| Compound | Functional | Remark | Result |
|---|---|---|---|
| InGaAs (12.5% In)–InAlAs (25% In) heterointerface, strained to InP (001) | ML-HSE06+SOC | this method failed a lab check | VBO (In0.125Ga0.875As − In0.25Al0.75As) 0.46 eV |
| InAlAs (62.5% In)–Cd0.4375Mg0.5625S0.0625Se0.9375 heterointerface, strained to InP (110) | ML-HSE06+SOC | this method failed a lab check | VBO (In0.625Al0.375As − Cd0.4375Mg0.5625S0.0625Se0.9375) 1.24 eV |
| SiGe (18.75% Ge)–SiGe (34.375% Ge) heterointerface, strained to AlP (001) | ML-HSE06+SOC | this method failed a lab check | VBO (Si0.8125Ge0.1875 − Si0.65625Ge0.34375) -0.17 eV |
| InP–HgCdS (62.5% Hg) heterointerface, strained to GaAs0.5625Sb0.4375 (001) | ML-HSE06+SOC | this method failed a lab check | VBO (InP − Hg0.625Cd0.375S) 0.33 eV |
| InGaAs (81.25% In)–CdSe heterointerface, strained to GaSb (110) | ML-HSE06+SOC | this method failed a lab check | VBO (In0.8125Ga0.1875As − CdSe) 0.86 eV |
| Zn0.375Cd0.625Se/GaP on GaSb(001) | ML-HSE06+SOC | this method failed a lab check | VBO (Zn0.375Cd0.625Se − GaP) -0.77 eV |
| GaAsP (62.5% P)–GaAsP (37.5% P) heterointerface, strained to GaAs (001) | ML-HSE06+SOC | this method failed a lab check | VBO (GaAs0.375P0.625 − GaAs0.625P0.375) -0.06 eV |
| Al0.3125Ga0.6875P/In0.25Al0.75P on Si0.6875Ge0.3125(001) | ML-HSE06+SOC | this method failed a lab check | VBO (Al0.3125Ga0.6875P − In0.25Al0.75P) 0.26 eV |
| InGaAs (6.25% In)–ZnSe heterointerface, strained to InP (110) | ML-HSE06+SOC | this method failed a lab check | VBO (In0.0625Ga0.9375As − ZnSe) 0.91 eV |
| Si0.5Ge0.4375Sn0.0625–SiGe (6.25% Ge) heterointerface, strained to Si0.75Ge0.25 (110) | ML-HSE06+SOC | this method failed a lab check | VBO (Si0.5Ge0.4375Sn0.0625 − Si0.9375Ge0.0625) 0.54 eV |
| In0.1875Al0.25Ga0.5625N–AlGaN (43.75% Al) heterointerface, strained to ZnO (0001) | ML-HSE06+SOC | this method failed a lab check | VBO (In0.1875Al0.25Ga0.5625N − Al0.4375Ga0.5625N) 0.17 eV |
| In0.6875Ga0.3125As/In0.25Al0.25Ga0.5P0.5625Sb0.4375 on In0.25Al0.75As(001) | ML-HSE06+SOC | this method failed a lab check | VBO (In0.6875Ga0.3125As − In0.25Al0.25Ga0.5P0.5625Sb0.4375) -0.05 eV |
| GaAs0.75P0.25/AlAs on GaAs(001) | ML-HSE06+SOC | this method failed a lab check | VBO (GaAs0.75P0.25 − AlAs) 0.52 eV |
| InAsP (6.25% P)–InAsP (18.75% P) heterointerface, strained to AlP0.25Sb0.75 (001) | ML-HSE06+SOC | this method failed a lab check | VBO (InAs0.9375P0.0625 − InAs0.8125P0.1875) 0.06 eV |
| GaAs0.6875Sb0.3125/InP on AlP0.3125Sb0.6875(001) | ML-HSE06+SOC | this method failed a lab check | VBO (GaAs0.6875Sb0.3125 − InP) 0.76 eV |
| GaAs–AlGaAs (43.75% Al) heterointerface, strained to AlAs (001) | ML-HSE06+SOC | this method failed a lab check | VBO (GaAs − Al0.4375Ga0.5625As) 0.26 eV |